Values estimated by a neural network for possibly hypothetical materials (not calculations)

Calculations on rhombohedral Fe₁₇NbSc [No. 160] with ML-r²SCAN yield a plasma energy of 3.0 eV. With ML-r²SCAN+rVV10, we obtain for a (301̄)-oriented surface of monoclinic LuP₄S₁₀Se₂Tl [No. 5] an IP of 6.1 eV. Calculations on hexagonal NSnTi₂ [No. 194] with ML-r²SCAN yield a G-modulus of 80 GPa. With ML-r²SCAN, we obtain for the Th–Cd antisite pair in cubic CCd₂Th₃ [No. 213] (charge: 0) an energy cost of swapping two nearby atoms of 1.8 eV. With ML-r²SCAN+rVV10, we obtain for the (112) surface of La2GeTe4 [I-42d] an IP of 4.8 eV. With ML-r²SCAN, we obtain for tetragonal Cs₃Mo₅N₂₃Zr₉ [No. 80] a bulk modulus K of 65 GPa. With ML-r²SCAN, we obtain for the neutral nickel vacancy in cubic NiRuSb₆ [No. 201] (at the Ni-rich extreme) an E_form of 2.4 eV. With ML-HSE06 + SOC, we obtain for the GaAs/AlGaAs (Al fraction 0.4375) heterojunction on AlP₀.₈₇₅Sb₀.₁₂₅(001) (remark: this method failed a lab check) a conduction-band edge of Al₀.₄₃₇₅Ga₀.₅₆₂₅As above that of GaAs of 0.2 eV. Calculations on trigonal AlCs₂H₆Na [No. 164] with ML-r²SCAN yield an effective mass of holes of 1.7 m₀. With ML-r²SCAN+U and PBEsol+U, we obtain for monoclinic CuF₄Mg [No. 12] an electronic dielectric constant of 2.4. With ML-r²SCAN, we obtain for a (101̄7)-oriented surface of rhombohedral F₅LaMn₃SnZn [No. 166] a work function of 3.4 eV. Calculations on a (010)-oriented surface of triclinic K₄MgMo₃O₁₂ [No. 2] (from the bulk band edges) with ML-r²SCAN+U yield an IP of 6.5 eV.